Estimates for ideal, clean interfaces

ML-predicted r2SCAN+rVV10 run on P6/mmm SrAg5(10-10)/Pnma BeAl2O4(100) interface (remark: this method failed a lab check: work of separation) finished: work of separation = 2.6 J/m²
ML-predicted r2SCAN+rVV10 run on Pm-3m ScPt(110) on I4/mmm WSi2(110) finished: work of separation = 3.18 J/m²
ML-predicted r2SCAN+rVV10 run on P63/mmc Ti(10-10) on Pm-3m PdCu3(100) finished: work of separation = 4.17 J/m²
ML-predicted r2SCAN+rVV10 run on Fd-3m C(110) on R-3m RbLaO2(10-14) finished: work of separation = 1.02 J/m²
ML-predicted r2SCAN+rVV10 run on I4/mmm OsAl2(001) on Pnma ThSe2(100) finished: work of separation = 0.99 J/m²
ML-predicted r2SCAN+rVV10 run on Fm-3m TaC(100)/C2/m NbAs2(20-1) interface finished: work of separation = 1.44 J/m²
ML-predicted r2SCAN+rVV10 run on Pm-3m CuAu3(111) on Pm-3m TiIr3(110) finished: work of separation = 3.27 J/m²
ML-predicted r2SCAN+rVV10 run on Pm-3m RuAl(110) on Pm-3n V3Sb(110) finished: work of separation = 4.79 J/m²